Approximate values from a learned model:

Calculations on the c-BN (110)/ErPt₂ interface with ML-r2SCAN with HSE06 band edges (remark: this method failed a lab check; 4f levels left out) yield an Ec − EF at the interface of 2.63 eV.
Calculations on a (110)-oriented surface of RbLaZrO₄ (rubidium lanthanum zirconium oxide) (space group #113) (from the bulk band edges) with ML-HSE06 hybrid DFT yield an ionization energy of 5.77 eV.
Calculations on CrO₃ (chromium oxide) (space group #14) with ML-r2SCAN+rVV10 yield a shear modulus of 11.8 GPa.
Calculations on In₄S₄Sc₂Te₅ (space group #198) with ML-HSE06 hybrid DFT yield an estimated band gap Eg of 1.99 eV.